ML estimates for possibly hypothetical materials.

Task: estimate the ML-r2SCAN result for Ba3Ir2Mg3 in #63.
Answer: predicted band gap including spin-orbit coupling 0.00 eV

Q: What does ML-r²SCAN+rVV10 give for Li2Ag2BiAsS6 in R-3m?
A: The predicted band gap including spin-orbit coupling is 0.00 eV.